# Neural-network predictions for possibly hypothetical materials (not first-principles results)

| Formula | Symmetry | Functional | Conduction spin splitting coefficient α [eV Å] |
|---|---|---|---|
| SnRhCuS$_{4}$ | Imma | ML-r2SCAN+SOC | 0.0000 |